# Learned estimates of DFT results for real and hypothetical materials

[ML-r²SCAN] YCoGe in Pnma, neutral Y monovacancy, yttrium-rich environment: defect formation energy = 3.37 eV
[ML-r²SCAN] Ca2(CN2)I2 in C2/m, neutral C vacancy, C-rich: defect formation energy = 3.73 eV
[ML-r²SCAN] CuGa3O6 in Pc, neutral Cu monovacancy, copper-rich environment: defect formation energy = 4.89 eV
[ML-r²SCAN] BaAuZnSn2 in I-4m2, neutral Ba monovacancy, barium-rich environment: defect formation energy = 3.65 eV
[ML-r2SCAN+rVV10] Pt2InSb in Pmn2_1, neutral Pt monovacancy, platinum-rich environment: defect formation energy = 0.97 eV
[ML-r²SCAN] Mg6Ag5Zn in P2/m, neutral Zn monovacancy, zinc-rich environment: defect formation energy = 0.52 eV
[ML-r2SCAN+U] Y3NiRu2O9 in P6_3/mmc, neutral O monovacancy, oxygen-rich environment: defect formation energy = 4.03 eV
[ML-r²SCAN] Na2LiP in P6_3/mmc, neutral Li monovacancy, lithium-rich environment: defect formation energy = 1.87 eV
[ML-r²SCAN] BaYF5 in P2_1/m, neutral Ba monovacancy, barium-rich environment: defect formation energy = 14.48 eV
[ML-HSE06] Eu2SiS in I4_1/amd, neutral S monovacancy, sulfur-rich environment: defect formation energy = 4.70 eV
[ML-r²SCAN] CuFe2S4 in Fd-3m, neutral Cu monovacancy, copper-rich environment: defect formation energy = 1.45 eV
[ML-r²SCAN] ZrAgZn17 in R3m, neutral Ag monovacancy, silver-rich environment: defect formation energy = 0.57 eV
[ML-r²SCAN] Sc3MnIn3Ge2 in P-62m, neutral Mn monovacancy, manganese-rich environment: defect formation energy = 0.35 eV
[ML-r²SCAN] HfZr5N3 in Cmmm, neutral N monovacancy, nitrogen-rich environment: defect formation energy = 4.17 eV
[ML-r2SCAN+rVV10] NbPtBe7 in R-3m, neutral Nb monovacancy, niobium-rich environment: defect formation energy = 3.10 eV
[ML-r²SCAN] Ag2BeSnTe4 in I-4, neutral Ag vacancy, Ag-rich: defect formation energy = 0.44 eV
[ML-r²SCAN] Pd3SnSb in Cm, neutral Pd vacancy, Pd-rich: defect formation energy = 0.80 eV
[ML-r²SCAN] BaCo2Al9 in P6/mmm, neutral Co monovacancy, cobalt-rich environment: defect formation energy = 2.45 eV
[ML-r²SCAN] SrLu4O7 in C2/c, neutral O monovacancy, oxygen-rich environment: defect formation energy = 6.70 eV
[ML-r²SCAN] LaSIn in P-62m, neutral In vacancy, In-rich: defect formation energy = 0.49 eV
[ML-r²SCAN] Sr2In2O5 in Ima2, neutral O monovacancy, oxygen-rich environment: defect formation energy = 3.42 eV
[ML-r²SCAN] Ni5SbP in P4/mmm, neutral Sb monovacancy, antimony-rich environment: defect formation energy = 1.28 eV
[ML-r2SCAN+rVV10] TlAgMg2S4 in P222_1, neutral Ag monovacancy, silver-rich environment: defect formation energy = 1.46 eV
[ML-r²SCAN] Cu2BePbS4 in I-42m, neutral S monovacancy, sulfur-rich environment: defect formation energy = 1.28 eV